Predictions of a model fitted to DFT for possibly hypothetical materials (not calculations):

With ML-r2SCAN+rVV10, we obtain for RuAl(110) on Pd2Si(0001) (Fe2P structure) a spacing of 1.96 Å.
Calculations on trigonal ordered K0.5Rb0.5NaTiF6 [P312] with ML-r2SCAN shifted to the HSE06 gap yield a refractive index at 589 nm (across c) of 1.45.
With ML-r2SCAN+rVV10, we obtain for the orthorhombic W2C (010)/cubic Ge (111) interface, lattice match 3 an interface dipole of -0.07 eV.
Calculations on tetragonal Hf2Pt3 [P4/nmm] with ML-r2SCAN meta-GGA yield an absorption of a small sphere in water (700 to 1350 nm) of 9.1 μm²/μm³.